Calculated results with some random noise added

compound, space group, case, theory, remark, result
4H-silicon carbide, "P63mc, #186", P–N defect pair (P_Si–N_C), approximate HSE06, -, (2+/0) charge transition level above the VBM 1.94 eV
tantalum mononitride, "P-6m2, #187", "O_i diffusion, WC-type", approximate r²SCAN, "In r2SCAN a form with the displaced host atom further from the guest, or the host further rearranged, lies up to 2.0 eV below the lowest compact form", migration energy (Em) parallel to [0 0 1] 4.03 eV